Estimates for ideal, clean interfaces

P63/mmc Ti2GaN(10-10) on P4/mmm CuAu(101) was studied in ML-estimated r2SCAN+rVV10, where its W_sep equals 2.22 J/m². the Im-3m Ta(110)/I4/mmm Mn2Au(103) interface was studied in ML-estimated r2SCAN+rVV10, where its W_sep equals 3.92 J/m². Within ML-estimated r2SCAN+rVV10, the I222 Ag2BaSnSe4(010)/I4/mcm KInTe2(100) interface is found to have a W_sep of 0.69 J/m². Within ML-estimated r2SCAN+rVV10, Fm-3m LaTe(100) on Cmcm BaPd(010) is found to have a W_sep of 0.77 J/m². Within ML-estimated r2SCAN+rVV10, Pm-3m ZrRu(110) on Fm-3m ScB12(110) is found to have a W_sep of 4.43 J/m². Within ML-estimated r2SCAN+rVV10, the Pnma Nb2C(011)/Pnma LaYO3(110) interface (remark: this method failed a lab check: work of separation) is found to have a W_sep of 2.05 J/m². the Pm-3m Fe4N(100)/P4/nmm Bi2OS2(001) interface was studied in ML-estimated r2SCAN+rVV10 (remark: this method failed a lab check: work of separation), where its W_sep equals 2.6 J/m². Within ML-estimated r2SCAN+rVV10, the Fm-3m Au(111)/Pnma IrGe(001) interface is found to have a W_sep of 2.19 J/m². Within ML-estimated r2SCAN+rVV10, the Fm-3m ZrB12(110)/P2_1/c Ba2TiO4(10-1) interface (remark: this method failed a lab check: work of separation) is found to have a W_sep of 2.03 J/m². Within ML-estimated r2SCAN+rVV10, the P6_3/mmc NiSb(0001)/Fm-3m RbI(100) interface (remark: this method failed a lab check: work of separation) is found to have a W_sep of 0.64 J/m². the Pnnm Pd2B(110)/Pm-3m VTc(110) interface was studied in ML-estimated r2SCAN+rVV10, where its W_sep equals 3.69 J/m². Within ML-estimated r2SCAN+rVV10, the P6_3/mmc Hf3Al3C5(0001)/Fm-3m LiH(100) interface (remark: this method failed a lab check: work of separation) is found to have a W_sep of 1.01 J/m². the I4/m Ti4O5(101)/Im-3m Nb(110) interface was studied in ML-estimated r2SCAN+rVV10, where its W_sep equals 3.48 J/m². Within ML-estimated r2SCAN+rVV10, the Pnma PdGe(011)/Immm K2PtS2(011) interface (remark: this method failed a lab check: work of separation) is found to have a W_sep of 0.82 J/m². Within ML-estimated r2SCAN+rVV10, the Pnma SrCaSn(001)/P4/nmm SnO(001) interface is found to have a W_sep of 0.47 J/m². the P4/mmm FePd(101)/Pnma ZrGe(010) interface was studied in ML-estimated r2SCAN+rVV10, where its W_sep equals 2.99 J/m².